Neural-network predictions for real and hypothetical materials:

We ran ML-r2SCAN+rVV10 with HSE06 band edges on hexagonal CdS(10-10)/Ca$_{3}$BiN(110) and found that its valence band step from Ca$_{3}$BiN to CdS is -2.46 eV.
When the (2-1-14) facet of Ta$_{2}$SnO$_{6}$ [P-31m, #162] is calculated with ML-r2SCAN+rVV10, the VBM depth below vacuum is 6.22 eV.
When Rh$_{6}$Cu$_{2}$In$_{4}$Zn$_{3}$Ba$_{5}$ [R3m, #160] is calculated with ML-PBEsol, the resistivity ρ at 300 K is 50 μΩ cm.
When the GaAs/In$_{0.3125}$Al$_{0.5625}$Ga$_{0.125}$P heterojunction on GaAs(001) is calculated with ML-HSE06 + spin-orbit coupling (remark: this method failed a lab check), the conduction band step from GaAs to In$_{0.3125}$Al$_{0.5625}$Ga$_{0.125}$P is 0.03 eV.
We ran ML-r2SCAN on Cu$_{2}$LiS$_{2}$ [P-3m1, #164] and found that its estimated bandgap energy is 0.00 eV.
When Sc(0001) on ZrO2-ended BaZrO3(001) (cubic perovskite structure) is calculated with ML-r2SCAN+rVV10 (remark: this method failed a lab check), the separation work is 1.88 J m-2.
When YNi$_{2}$P$_{3}$O$_{11}$ [P2$_{1}$/c, #14] is calculated with ML-r2SCAN, the valence-band hole effective mass is 15.2 m_0.
When In0.125Al0.875As0.0625P0.9375/CdS0.6875Se0.3125 on Ge(110) is calculated with ML-HSE06 + spin-orbit coupling (remark: this method failed a lab check), the valence band step from CdS$_{0.6875}$Se$_{0.3125}$ to In$_{0.125}$Al$_{0.875}$As$_{0.0625}$P$_{0.9375}$ is 0.34 eV.
We ran ML-r2SCAN with HSE06 band edges on the Al$_{\mathrm{Hf}}$ defect in Sr$_{7}$HfB$_{6}$O$_{18}$ [R-3, #148] (remark: further charges may be stable) and found that its transition level ε(1−/0) measured from the VBM is 1.57 eV.
When B4Si2TlN [I-4m2, no. 119] is calculated with ML-r2SCAN, the ω$_{p}$ is 3.40 eV.
We ran ML-HSE06 on SrBiO2(IO3) [Pnnm] and found that its estimated bandgap energy is 3.97 eV.
We ran ML-HSE06 + spin-orbit coupling on In0.3125Ga0.6875As/Al0.75Ga0.25As0.5Sb0.5 on In0.375Al0.625As(001) (remark: this method failed a lab check) and found that its valence band step from Al$_{0.75}$Ga$_{0.25}$As$_{0.5}$Sb$_{0.5}$ to In$_{0.3125}$Ga$_{0.6875}$As is -0.10 eV.
We ran ML-r2SCAN on Zn-doped W at 400 K and found that its grain-boundary segregation free energy ΔG$_{seg}$ is -0.93 eV.
When Al$_{2}$Ti$_{3}$N$_{2}$ [P6$_{3}$22, #182] is calculated with ML-PBEsol, the incompressibility is 169 GPa.
We ran an ML model of a dielectric-dependent hybrid + spin-orbit coupling on the β-(Al$_{x}$Ga$_{1-x}$)$_{2}$O$_{3}$ (x = 0.75)/β-Al$_{1.25}$In$_{0.25}$Ga$_{0.5}$O$_{3}$ heterojunction on β-Al$_{1.25}$Ga$_{0.75}$O$_{3}$(001) (remark: this method failed a lab check) and found that its valence band step from β-Al$_{1.25}$In$_{0.25}$Ga$_{0.5}$O$_{3}$ to β-Al$_{1.5}$Ga$_{0.5}$O$_{3}$ is -0.15 eV.
We ran ML-r2SCAN with HSE06 band edges on the Te$_{\mathrm{S}}$ defect in Mg$_{6}$TeS$_{5}$ [C2/m, #12] (remark: further charges may be stable) and found that its transition level ε(0/1+) measured from the VBM is 0.22 eV.
When ScAgSeS [R3m, #160] is calculated with ML-r2SCANh, the low-frequency dielectric constant is 15.9.
We ran ML-r2SCAN on Ca4Cu3F14 [P-62m] and found that its valence-band hole effective mass is 27.6 m_0.
We ran ML-r2SCAN+rVV10 with HSE06 band edges on the 1L BiOI/Pt(100) interface (remark: this method failed a lab check) and found that its barrier height Φ$_{Bn}$ is -0.25 eV.
When Al$_{4}$AgSiP$_{6}$ [C222, #21] is calculated with ML-HSE06, the estimated bandgap energy is 0.00 eV.
We ran ML-r2SCAN on the amorphous ZrO$_{2}$–crystalline MnMoC$_{2}$ interface (remark: a learned potential made the glass; this method failed a lab check) and found that its effective work function of the metal on the dielectric is 4.30 eV.
When the SrZr$_{x}$Sn$_{1-x}$O$_{3}$ (x = 0.5)/Ba$_{0.5}$Pb$_{0.5}$Zr$_{0.5}$Sn$_{0.5}$O$_{3}$ heterojunction on LaAl$_{0.25}$Sc$_{0.75}$O$_{3}$(001) is calculated with an ML model of a dielectric-dependent hybrid + spin-orbit coupling (remark: this method failed a lab check), the valence band step from Ba$_{0.5}$Pb$_{0.5}$Zr$_{0.5}$Sn$_{0.5}$O$_{3}$ to SrZr$_{0.5}$Sn$_{0.5}$O$_{3}$ is -0.92 eV.
When amorphous In44Al38Ga18 oxide is calculated with ML-r2SCAN+rVV10 (remark: a learned potential made the glass), the volumetric mass density is 5.30 g/cc.
When the (010) facet of In$_{2}$Tm$_{13}$ [Fmmm, #69] is calculated with ML-r2SCAN+rVV10, the E$_{vac}$ − E$_{F}$ is 3.44 eV.